Estimates for ideal, clean interfaces

AlInN₂ (110) (Pmc2₁) [wurtzite (10-10)] grown on NaCl (110) (Fm3̄m) by ML-predicted r2SCAN+rVV10 => ideal work of separation 1.2 J/m2